compound & space group & case & functional & formation energy [eV] \\
\hline
Na₂B₅C₂N₃ & C2/c, No. 15 & neutral missing nitrogen atom, N-rich conditions & ML-r²SCAN & 6.87 \\
ordered Ga₀.₈₇₅Al₀.₁₂₅Sb & F-43m, No. 216 & neutral missing aluminum atom, Al-rich conditions & ML-r²SCAN+rVV10 & 2.35 \\
TlCa2YTe4 & Cmmm & neutral Te vacancy, Te-rich & ML-r²SCAN+rVV10 & 4.00 \\
NaCa₂C₆O₆ & P1, No. 1 & neutral missing sodium atom, Na-rich conditions & ML-r²SCAN & 3.61 \\
Na₃NbF₆ & P2₁/c, No. 14 & neutral missing sodium atom, Na-rich conditions & ML-r²SCAN+U & 2.30 \\
columbite-type CaNb₂O₆ & - & neutral missing oxygen atom, O-rich conditions & ML-r²SCAN+U & 5.90 \\
Ti₂Ni₃Al₆ & P-3m1, No. 164 & neutral missing nickel atom, Ni-rich conditions & ML-r²SCAN & 1.90 \\
Gd₄VN₅ & I4, No. 79 & neutral missing nitrogen atom, N-rich conditions & ML-r²SCAN & 2.88 \\
Ba₃Ge₄Se & I4/mcm, No. 140 & neutral missing selenium atom, Se-rich conditions & ML-r²SCAN+rVV10 & 4.52 \\
Sn2N2S & P63/mmc & neutral S vacancy, S-rich & ML-r²SCAN & 2.42 \\
BeGeO₃ & R3c, No. 161 & neutral missing germanium atom, Ge-rich conditions & ML-r²SCAN & 10.95 \\
Cu₂CdSiTe₄ & I-42m, No. 121 & neutral missing copper atom, Cu-rich conditions & ML-r²SCAN & 0.06 \\
Y₂Mg₃P₄ & P2/m, No. 10 & neutral missing phosphorus atom, P-rich conditions & ML-r²SCAN & 3.25 \\
GaSnNbO₆ & I-4, No. 82 & neutral missing oxygen atom, O-rich conditions & ML-r²SCAN & 4.19 \\
Ba2Sn & Pnma & neutral Ba vacancy, Ba-rich & ML-r²SCAN & 2.04 \\
Li2Be2GeTe & R-3m & neutral Te vacancy, Te-rich & ML-r²SCAN+rVV10 & 3.97 \\